Neural-network predictions

ML-r2SCAN gives a Nb3Sn/Ge(110) Schottky junction an interfacial energy per unit area (γ_int) of 0.52 J/m^2.